Q: What does ML-DFT (r2SCAN) give for orthorhombic Ho$_2$ZrS$_5$ in Pnma?
A: The hole mass is 0.68 m_e.

Task: estimate the ML model of a calculation of effective masses (r2SCAN on HSE06+D3's structure, without spin-orbit coupling) result for monoclinic Ge$_5$S$_6$ in C2/m.
Answer: mean hole mass 0.54 mₑ